Estimates for ideal, clean interfaces

Crystal; Method; Remark; Work of separation [J/m²]
tetragonal Sn (100) grown on orthorhombic Mo2C (010); ML-r²SCAN+rVV10; -; 2.7
fcc Pt (100) grown on cubic CoAl2O4 (110); ML-r²SCAN+rVV10; this method failed a lab check: work of separation; 1.7
P-3m1 Co2AlSi2(0001) on R-3c Al6Ge5(11-20); ML-r²SCAN+rVV10; this method failed a lab check: work of separation; 2.4
tetragonal Cu2ZnSiTe4 (001) grown on sodalite-type Ca4Al6O13 (100); ML-r²SCAN+rVV10; -; 0.6